These calculated values have been blurred a little, so none is exact

Calculations on migration of interstitial platinum in SiO2 (P3221) (α-quartz, charge +2) with approximate HSE06 yield a migration energy (along [0 0 1]) of 0.52 eV. With approximate HSE06, we obtain for Mg substituting for Hf next to Sr at a Hf site in o-HfO2 (Pca21) (remark: the host may rearrange around Mg_Hf–Sr_Hf(-2)) a transition level above valence band (-2/-4) of 1.68 eV. Calculations on the Cd_Ga-F_i complex in wurtzite GaN with approximate HSE06 (remark: Cd_Ga–F_i can rearrange into a lower defect; F_i can rearrange into a lower defect) yield a pair binding energy for a Fermi level at mid-gap of 0.15 eV. With approximate HSE06, we obtain for Sc on Al's site next to a vacancy of Al in wurtzite AlN (remark: Sc_Al–v_Al can rearrange into a lower defect; v_Al can rearrange into a lower defect) a complex binding energy for total charge -1 of 0.31 eV.